rhombohedral K5ICl4 [R-3m] / ML-r2SCAN+rVV10 shifted to the HSE06 gap / theoretical maximum power conversion efficiency of a 0.5 μm thick solar cell from direct absorption: 0.2 %
monoclinic PuNa3O6 [P21/c] / ML-r2SCAN shifted to the HSE06 gap / theoretical maximum power conversion efficiency of a 0.5 μm thick solar cell from direct absorption: 4.9 %
monoclinic Cd2Na2O2S [C2/m] / ML-r2SCAN+rVV10 shifted to the HSE06 gap / theoretical maximum power conversion efficiency of a 0.5 μm thick solar cell from direct absorption: 14.9 %
NaAuF4 [Fddd] / ML-r2SCAN shifted to the HSE06 gap / theoretical maximum power conversion efficiency of a 0.5 μm thick solar cell from direct absorption: 0.0 %
monoclinic Al6Te3Se8S4 [Pm] / ML-r2SCAN+rVV10 shifted to the HSE06 gap / theoretical maximum power conversion efficiency of a 0.5 μm thick solar cell from direct absorption: 17.1 %
RbLa2ScAs2O8 [P3] / ML-r2SCAN shifted to the HSE06 gap / theoretical maximum power conversion efficiency of a 0.5 μm thick solar cell from direct absorption: 0.0 %
orthorhombic SiRuAu2Br6Cl6 [Cmcm] / ML-r2SCAN+rVV10 shifted to the HSE06 gap / theoretical maximum power conversion efficiency of a 0.5 μm thick solar cell from direct absorption: 23.3 %
monoclinic UBi2K2S6 [C2/m] / ML-r2SCAN+rVV10 shifted to the HSE06 gap / theoretical maximum power conversion efficiency of a 0.5 μm thick solar cell from direct absorption: 3.6 %
tetragonal LaAcSb2O8 [I-4m2] / ML-r2SCAN shifted to the HSE06 gap / theoretical maximum power conversion efficiency of a 0.5 μm thick solar cell from direct absorption: 0.1 %
monoclinic GaPdF5 [C2/c] / ML-r2SCAN shifted to the HSE06 gap / theoretical maximum power conversion efficiency of a 0.5 μm thick solar cell from direct absorption: 0.6 %
tetragonal In3Be10Ce3S22 [I4mm] / ML-r2SCAN shifted to the HSE06 gap / theoretical maximum power conversion efficiency of a 0.5 μm thick solar cell from direct absorption: 20.7 %
tetragonal Pb3SrNaBr19 [P4bm] / ML-r2SCAN+rVV10 shifted to the HSE06 gap / theoretical maximum power conversion efficiency of a 0.5 μm thick solar cell from direct absorption: 20.1 %
orthorhombic Rb2As2S6 [Immm] / ML-r2SCAN+rVV10 shifted to the HSE06 gap / theoretical maximum power conversion efficiency of a 0.5 μm thick solar cell from direct absorption: 10.4 %
cubic TmLiK2F6 [Fm-3m] / ML-r2SCAN+U shifted to the HSE06 gap / theoretical maximum power conversion efficiency of a 0.5 μm thick solar cell from direct absorption: 0.0 %
monoclinic C14H9BrN2 [P21] / ML-r2SCAN+rVV10 shifted to the HSE06 gap / theoretical maximum power conversion efficiency of a 0.5 μm thick solar cell from direct absorption: 1.4 %
monoclinic Be3HgO4 [Cm] / ML-r2SCAN+rVV10 shifted to the HSE06 gap / theoretical maximum power conversion efficiency of a 0.5 μm thick solar cell from direct absorption: 4.8 %
monoclinic Cs3Ca4H2C6O20 [C2] / ML-r2SCAN shifted to the HSE06 gap / theoretical maximum power conversion efficiency of a 0.5 μm thick solar cell from direct absorption: 16.1 %
triclinic Pb12H9VN3O4 [P-1] / ML-r2SCAN+rVV10 shifted to the HSE06 gap / theoretical maximum power conversion efficiency of a 0.5 μm thick solar cell from direct absorption: 20.8 %
monoclinic Sc3CoLi4O8 [P2/m] / ML-r2SCAN+U shifted to the HSE06 gap / theoretical maximum power conversion efficiency of a 0.5 μm thick solar cell from direct absorption: 0.0 %
triclinic Sb6VO20As4 [P-1] / ML-r2SCAN shifted to the HSE06 gap / theoretical maximum power conversion efficiency of a 0.5 μm thick solar cell from direct absorption: 0.6 %
rhombohedral BiTbSe3 [R3m] / ML-r2SCAN shifted to the HSE06 gap / theoretical maximum power conversion efficiency of a 0.5 μm thick solar cell from direct absorption: 25.9 %
rhombohedral Mg2RbIO6 [R-3] / ML-r2SCAN shifted to the HSE06 gap / theoretical maximum power conversion efficiency of a 0.5 μm thick solar cell from direct absorption: 0.0 %
rhombohedral CsKCl2 [R-3m] / ML-r2SCAN+rVV10 shifted to the HSE06 gap / theoretical maximum power conversion efficiency of a 0.5 μm thick solar cell from direct absorption: 0.0 %
monoclinic Re18Na8Rb4S39 [C2/c] / ML-r2SCAN+rVV10 shifted to the HSE06 gap / theoretical maximum power conversion efficiency of a 0.5 μm thick solar cell from direct absorption: 16.3 %
KSbF4 [Fddd] / ML-r2SCAN shifted to the HSE06 gap / theoretical maximum power conversion efficiency of a 0.5 μm thick solar cell from direct absorption: 0.1 %
rhombohedral W3PtSn3Na2O18 [R-3m] / ML-r2SCAN shifted to the HSE06 gap / theoretical maximum power conversion efficiency of a 0.5 μm thick solar cell from direct absorption: 0.3 %
Lu2MgB4O10 [P21/c] / ML-r2SCAN shifted to the HSE06 gap / theoretical maximum power conversion efficiency of a 0.5 μm thick solar cell from direct absorption: 0.0 %
rhombohedral Ag3K2RbSb2 [R-3m] / ML-r2SCAN+rVV10 shifted to the HSE06 gap / theoretical maximum power conversion efficiency of a 0.5 μm thick solar cell from direct absorption: 26.8 %
C17Rb17BrO3 [P-1] / ML-r2SCAN+rVV10 shifted to the HSE06 gap / theoretical maximum power conversion efficiency of a 0.5 μm thick solar cell from direct absorption: 4.7 %
rhombohedral lead zirconate titanate 50/50 [R3m] / ML-r2SCAN shifted to the HSE06 gap / theoretical maximum power conversion efficiency of a 0.5 μm thick solar cell from direct absorption: 0.2 %
monoclinic BiAcK2Se4 [P2/m] / ML-r2SCAN shifted to the HSE06 gap + spin-orbit coupling / theoretical maximum power conversion efficiency of a 0.5 μm thick solar cell from direct absorption: 19.6 %
orthorhombic B2Sr3O6 [Pbam] / ML-r2SCAN shifted to the HSE06 gap / theoretical maximum power conversion efficiency of a 0.5 μm thick solar cell from direct absorption: 0.0 %